Machine-learning estimates for real and hypothetical materials.

Crystal  Symmetry  Method  ΔEf [eV/atom]
Rb2PbSi3O9  P63/m  ML-DFT (r2SCAN)  -2.51
Ca7Ge3N2  #65  ML-DFT (r2SCAN)  -0.82
HfMg2Sb2Te3S5  #10  ML-r2SCAN+rVV10  -0.89
TlAgPtBr4  #82  ML-r2SCAN+U+rVV10  -0.46